formula & symmetry & theory & result \\
\hline
BiSb$_3$S$_6$ & P2$_1$/m & ML-r2SCAN+rVV10 & estimated derivative of the band gap with respect to ln V -0.17 eV \\
SbScF$_6$ & R$\bar{3}$ & ML-r2SCAN shifted to the HSE06 gap + SOC & estimated onset–gap separation (E$_{onset}$ − E$_{gap}$) 0.051 eV \\